Machine-learning estimates, not calculations

| Formula | Theory | Remark | W_sep [J m-2] |
|---|---|---|---|
| NbP(101) grown on CaPtO₃(001) | ML-estimated r2SCAN+rVV10 | this method failed a lab check: work of separation | 1.66 |
| I-43d Bi4Ge3O12(100) on Fm-3m Cs2TeBr6(100) | ML-estimated r2SCAN+rVV10 | - | 0.24 |
| HfB₂(0001) grown on tetragonal MoO₂(100) | ML-estimated r2SCAN+rVV10 | - | 4.02 |
| Ti₂AlC(0001) grown on Nb(110) | ML-estimated r2SCAN+rVV10 | - | 4.51 |
| P63/mmc Be(10-11) on P21/m Nb2Se3(10-1) | ML-estimated r2SCAN+rVV10 | - | 0.53 |
| Fd-3m LaMg2(100) on F-43m InAs(100) | ML-estimated r2SCAN+rVV10 | this method failed a lab check: work of separation | 2.77 |
| Li(110) on RhSi(001) (FeSi structure) | ML-estimated r2SCAN+rVV10 | this method has passed no lab check, and failed one on pairs that react | 2.27 |
| CsPbF₃(100) grown on ThS₂(011) | ML-estimated r2SCAN+rVV10 | - | 0.78 |
| ThOS(001) grown on Sb₂S₃(101) | ML-estimated r2SCAN+rVV10 | - | 0.54 |
| I4/mcm Hf2Ge(101) on Pm-3m PrHg(110) | ML-estimated r2SCAN+rVV10 | - | 2.12 |
| TiRu(110) grown on Fe₃Al₂Si₄(001) | ML-estimated r2SCAN+rVV10 | - | 4.16 |
| ZnPtF₆(011̄2) grown on MgF₂(110) | ML-estimated r2SCAN+rVV10 | - | 0.43 |
| Ag(111) in contact with Sn-terminated Ti₂SnC(0001) (211 MAX type) | ML-estimated r2SCAN+rVV10 | this method has passed no lab check, and failed one on pairs that react | 1.77 |
| RuAl(110) grown on Al(100) | ML-estimated r2SCAN+rVV10 | - | 4.05 |
| R-3m RbLuSe2(0001) on Fddd BaAu2P4(001) | ML-estimated r2SCAN+rVV10 | - | 0.43 |
| Ba₂MgWO₆(110) grown on LiCoO₂(101̄4) | ML-estimated r2SCAN+rVV10 | - | 1.06 |
| PbI₂(0001) grown on YSF(101̄0) | ML-estimated r2SCAN+rVV10 | - | 0.16 |
| V(110) on SrO-ended SrTiO3(001) (cubic perovskite structure) | ML-estimated r2SCAN+rVV10 | this method failed a lab check: a work of adhesion's change between two substrates | 1.44 |
| ScAs(100) grown on Ru₅Si₃(110) | ML-estimated r2SCAN+rVV10 | - | 2.9 |
| Ra(100) grown on Ba₃GeO(010) | ML-estimated r2SCAN+rVV10 | this method failed a lab check: work of separation | 0.69 |
| hexagonal NbN(101̄2) grown on Ir₃Ge₇(100) | ML-estimated r2SCAN+rVV10 | - | 3.97 |
| Nb(110) in contact with C(111) (diamond structure) | ML-estimated r2SCAN+rVV10 | this method failed its lab check | 2.98 |
| RuAl(110) in contact with TaC(001) (rock salt type) | ML-estimated r2SCAN+rVV10 | this method has passed no lab check, and failed one on pairs that react | 3.1 |
| ZrRu(100) grown on ScNi₂(100) | ML-estimated r2SCAN+rVV10 | - | 4.03 |